Estimated by a model fitted to DFT

Calculations on Se at an O site next to Ti on the Hf site in monoclinic HfO2 (P21/c) with estimated HSE06 (remark: shallow levels aren't counted) yield a transition level above valence band (+6/+4) of 0.7 eV.